Rough figures, taken from calculations and perturbed at random.

In the case of Ga in place of Ge or Si at the interface of Ge on Si(110) (1.59×10¹⁴ per cm²), the impurity energy in bulk germanium relative to bulk silicon from approximate r²SCAN is about -0.4 eV.
Approximate r²SCAN predicts the partitioning energy (bulk In₀.₅Al₀.₅P minus bulk In₀.₅Ga₀.₅P) for interstitial Cl at the In₀.₅Al₀.₅P/In₀.₅Ga₀.₅P(001) interface (1.55·10¹⁴ at./cm²) to be -0.07 eV.
With the approximate r²SCAN functional, the impurity energy in bulk germanium relative to bulk silicon for interstitial H at the Ge/Si(001) interface (1.69·10¹⁴ at./cm²) works out to about 0.3 eV.
Evaluating the partitioning energy (bulk AlN minus bulk GaN) for interstitial F at the AlN/GaN(0001) interface (2.85·10¹⁴ at./cm²) with approximate HSE gives -0.8 eV.
With exchange and correlation described by approximate r²SCAN, the partitioning energy (bulk Al₀.₅Ga₀.₅As minus bulk GaAs) for B replacing Al or Ga at the interface of Al₀.₅Ga₀.₅As grown on GaAs(001) (1.56·10¹⁴ at./cm²) is 0.02 eV.
